ZnSO3 (space group Pnma); ML-DFT (r2SCAN); predicted bandgap energy: 4.5 eV
Zr3Si10Ni3B6O30 (space group P4bm); ML-r²SCAN+U; predicted bandgap energy: 1.0 eV
Ba2C6Ir3Os3Sr (space group F222, no. 22); ML-DFT (r2SCAN); predicted bandgap energy: 0.0 eV
Sr9Al2InAs9 (space group Pnma); ML-r²SCAN+rVV10; predicted bandgap energy: 1.1 eV
AgF48Sb7Te16 (space group P1, no. 1); ML-r²SCAN+rVV10; predicted bandgap energy: 0.5 eV
Nd6S4Te2Tl (space group C2/m, no. 12); ML-DFT (r2SCAN) (remark: 4f levels left out); predicted bandgap energy: 0.0 eV
Ge4Pd3Si (space group P4/mmm, no. 123); ML-DFT (r2SCAN); predicted bandgap energy: 0.0 eV
F2Mo5O14 (space group Cm, no. 8); ML-r²SCAN+rVV10; predicted bandgap energy: 2.0 eV